amorphous In9Se54S37
functional: ML-r²SCAN+rVV10
remark: a learned potential made the glass
energy of formation from the elements: -0.01 eV/atom